# Neural-network predictions for real and hypothetical materials

We ran ML-r2SCAN on BiZn2I2 [I4/mmm] and found that its C_abs/V of a small sphere in water (700–1350 nm) is 8.30 μm²/μm³. When LaGa2Pd3RhAu [P-42m] is calculated with ML-r2SCAN, the C_abs/V of a small sphere in water (700–1350 nm) is 5.39 μm²/μm³. When V2CrMgIr2Cu2 [P-4m2] is calculated with ML-r2SCAN, the C_abs/V of a small sphere in water (700–1350 nm) is 3.24 μm²/μm³. When CuAsSb [Pnma] is calculated with ML-r2SCAN, the C_abs/V of a small sphere in water (700–1350 nm) is 5.02 μm²/μm³. When Co2PtZn [I-4m2] is calculated with ML-r2SCAN, the C_abs/V of a small sphere in water (700–1350 nm) is 4.39 μm²/μm³. We ran ML-r2SCAN on BaPd5Al2 [Immm] and found that its C_abs/V of a small sphere in water (700–1350 nm) is 5.41 μm²/μm³. We ran ML-r2SCAN on Sc6GeSe3S2 [C2/m] and found that its C_abs/V of a small sphere in water (700–1350 nm) is 17.4 μm²/μm³. When TiFeCo5Ga [P4/mmm] is calculated with ML-r2SCAN, the C_abs/V of a small sphere in water (700–1350 nm) is 3.88 μm²/μm³.